Estimated by a model fitted to DFT

We ran surrogate HSE06 on the O_i defect immediately neighbouring an empty Hf lattice site in monoclinic HfO2 in P21/c and found that its binding energy of the neutral pair is 1.94 eV.
We ran ML-HSE06 on the first-neighbour pair formed by the Be_i defect and a single N interstitial in 4H-SiC (remark: shallow levels aren't counted) and found that its transition level above valence band (+1/-1) is 2.89 eV.